Compound; Space group; Method; Result
Au₄Ga₅Sn₂; P2/m, monoclinic; ML-r²SCAN; Drude plasma frequency 5.60 eV
Ni₂TiSi₃; C222₁, orthorhombic; ML-r²SCAN; Drude plasma frequency 2.69 eV
Sc2HfNbN4; P2/m; ML-r²SCAN; Drude plasma frequency 5.70 eV
Zr₁₂B₁₆OsRu₃; P4/m, tetragonal; ML-r²SCAN; Drude plasma frequency 2.38 eV
W₂Fe₃Ge; P6₃/mmc, hexagonal; ML-r2SCAN+rVV10; Drude plasma frequency 2.67 eV
Hf₃In₂C₂; C2/m, monoclinic; ML-r²SCAN; Drude plasma frequency 3.95 eV
Fe4GaGe; P-62m; ML-r²SCAN; Drude plasma frequency 4.54 eV
Sr2CuHfS5; Cmc21; ML-r2SCAN, from the Fermi surface; directionally averaged Drude plasma energy 1.57 eV